{"compound": "Ag3Tm2InSe6", "space_group": "C2/m", "system": "Sr on Ag's site, in the growth that favours it most", "method": "ML-r2SCAN+rVV10 with HSE06 band edges", "remark": "further charges may be stable", "defect formation energy E^f for a mid-gap Fermi level [eV]": 0.63}
{"compound": "BaDy2Te4", "space_group": "Pnma", "method": "ML-r2SCAN+rVV10, without spin-orbit coupling, averaged at 300 K, over all directions", "average hole effective mass [mₑ]": 0.51}
{"compound": "NbFe₄Ru₂Al₅", "space_group": "No. 10", "method": "ML-r2SCAN", "intraband plasma frequency [eV]": 2.20}
{"compound": "K₃BeF₅(103) slab", "space_group": "No. 140", "system": "from the bulk band edges", "method": "ML-HSE06", "ionization potential [eV]": 7.33}
{"compound": "interface of Si₀.₁₈₇₅Ge₀.₇₈₁₂₅Sn₀.₀₃₁₂₅ with Zn₀.₉₃₇₅Mg₀.₀₆₂₅S₀.₃₁₂₅Se₀.₆₈₇₅, coherently strained to (001)-oriented ZnSe", "method": "ML-HSE06 + spin-orbit coupling", "remark": "this method failed a lab check", "CBO (second layer relative to the first layer) [eV]": 0.04}
{"compound": "Na₃CaB₆As₆", "space_group": "No. 149", "method": "ML-r2SCAN", "B_0 [GPa]": 49.4}
{"compound": "P", "space_group": "R-3m", "system": "dilute Sb solute", "method": "ML-r2SCAN+rVV10", "enthalpy of solution from the pure element [eV]": 0.90}
{"compound": "NiAl (111)/ZnSe (111)A interface, lattice match 3", "method": "ML-r2SCAN+rVV10 with HSE06 band edges", "remark": "this method failed a lab check", "electron Schottky barrier [eV]": 0.94}
{"compound": "Na₂BaMnV₂O₈", "space_group": "No. 4", "method": "ML-HSE06", "electronic contribution to the dielectric constant": 3.31}
{"compound": "glassy SiO₂-Sc₂O₃-Ta₂O₅ (21.4 mol% Sc₂O₃ and 4.4 mol% Ta₂O₅, balance SiO₂)", "method": "ML-r2SCAN", "remark": "a learned potential made the glass", "estimated band gap (tail states included) [eV]": 4.21}
{"compound": "Fr2AgPuF6", "space_group": "Fm-3m", "method": "ML-HSE06", "estimated energy band gap [eV]": 3.23}
{"compound": "interface of InAs with GaSb₀.₅₆₂₅P₀.₄₃₇₅, coherently strained to (001)-oriented InP", "method": "ML-HSE06 + spin-orbit coupling", "remark": "this method failed a lab check", "CBO (second layer relative to the first layer) [eV]": 0.89}